Machine-learning estimates for possibly hypothetical materials (not first-principles results)

Ra3Ga2O6 (I4/mmm), O migration by the interstitial mechanism, charge: -2, path: the easiest by ML-r2SCAN on a learned potential's paths => migration barrier 0.90 eV
ZnBe₂Te₃ (Cc), V_Zn migration, ion charge: 2, path: the easiest by ML-r2SCAN+rVV10 on a learned potential's paths => migration barrier 1.16 eV
LuTaO4 (P21/c), O migration by the vacancy mechanism, charge: -2, path: the easiest by ML-HSE06 on a learned potential's paths => migration barrier 0.76 eV
AgGa5S8 (P-42m), S migration by the interstitial mechanism, path: the easiest by ML-HSE06 on a learned potential's paths => migration barrier 0.53 eV
Be₄AlHC₂O (P6₃mc), hydrogen diffusing interstitially, ion charge: 2, path: the easiest by ML-HSE06 on a learned potential's paths => migration barrier 0.69 eV
BaS (R3m), S migration by the interstitial mechanism, path: the easiest by ML-HSE06 on a learned potential's paths => migration barrier 0.46 eV
Ag₃Ti (Pmmn), titanium diffusing interstitially, path: the easiest by ML-r2SCAN on a learned potential's paths => migration barrier 0.61 eV
Ga₃Sc (I4/mmm), gallium diffusing interstitially, path: the easiest by ML-r2SCAN on a learned potential's paths => migration barrier 0.13 eV
NbNaN₂ (R3), V_Na migration, ion charge: 3, path: the easiest by ML-r2SCAN on a learned potential's paths => migration barrier 0.79 eV
PtTe (P6₃/mmc), platinum diffusing interstitially, path: the easiest by ML-r2SCAN on a learned potential's paths => migration barrier 0.76 eV
GeSb₂O₄ (R3), V_Ge migration, ion charge: 2, path: the easiest by ML-r2SCAN+rVV10 on a learned potential's paths => migration barrier 1.08 eV
CsC₄ (R-3m), V_C migration, path: the easiest by ML-r2SCAN+rVV10 on a learned potential's paths => migration barrier 1.28 eV